Values estimated by a neural network for possibly hypothetical materials.

[ML-r²SCAN] monoclinic intermetallic PtCu3Zn2 (C2/m): absorptive part ε2 of the complex permittivity for 633 nm light = 11